ML-DFT (r2SCAN) predicts that Ca2MnCu2N [Cmmm] has an estimated bandgap of 0.00 eV.